Cr2Co9N (space group #123) | ML-r2SCAN | bulk modulus: 186 GPa
CuZn (110) coating on Mo2C (110) | ML-r2SCAN+rVV10 (remark: this method failed a lab check) | work of separation: 3.3 J/m²